# A fitted model's guesses for materials that may not exist (not calculations)

We ran ML-r2SCAN on a learned potential's paths on Ni vacancy migration in La3NiAlS7 (P63, #173) (ion charge: 2, path: the easiest) and found that its migration barrier is 0.9 eV.
We ran ML-HSE06 on a learned potential's paths on O vacancy migration in ordered Hf0.5Ti0.5O2 (P-1, #2) (ion charge: -2, path: the easiest) and found that its migration barrier is 0.6 eV.
We ran ML-r2SCAN+U on a learned potential's paths on Ce vacancy migration in Ce3O4Br (Cmcm, #63) (ion charge: 2, path: the easiest) and found that its migration barrier is 2.1 eV.
We ran ML-r2SCAN on a learned potential's paths on Li vacancy migration in α-Li2O (ion charge: 1, path: the easiest) and found that its migration barrier is 0.4 eV.
When Ag vacancy migration in Ag3PS4 (P-43n, #218) (ion charge: 1, path: the easiest) is calculated with ML-r2SCAN on a learned potential's paths, the migration barrier is 0.2 eV.
We ran ML-r2SCAN on a learned potential's paths on interstitial Al diffusion in MnAlGe (P4/nmm, #129) (path: the easiest) and found that its migration barrier is 0.8 eV.
We ran ML-r2SCAN on a learned potential's paths on O migration by the vacancy mechanism in SrRu3O12 (R3c) (path: the easiest) and found that its migration barrier is 0.7 eV.
We ran ML-r2SCAN on a learned potential's paths on interstitial N diffusion in RaBe2P3N7 (P4/ncc, #130) (path: the easiest) and found that its migration barrier is 1.0 eV.
We ran ML-r2SCAN on a learned potential's paths on Rh migration by the vacancy mechanism in ScMgRhAu (F-43m) (path: the easiest) and found that its migration barrier is 1.3 eV.
When interstitial La diffusion in La3Mn2 (R-3, #148) (path: the easiest) is calculated with ML-r2SCAN on a learned potential's paths, the migration barrier is 0.3 eV.
When O migration by the vacancy mechanism in Mg3Zn(O2)4 (R-3) (charge: 3, path: the easiest) is calculated with ML-HSE06 on a learned potential's paths, the migration barrier is 1.3 eV.
When Sr migration by the vacancy mechanism in Sr2ZnMoO6 (P21/c) (charge: 2, path: the easiest) is calculated with ML-r2SCAN on a learned potential's paths, the migration barrier is 2.6 eV.